Output of a DFT surrogate for real and hypothetical materials (not simulated directly).

At the ML-r²SCAN+rVV10 with HSE06 band edges level, the BaO (100) [Fm-3m]/CaSO4 (010) [Cmcm] interface shows a valence offset (film less substrate) of 4.01 eV.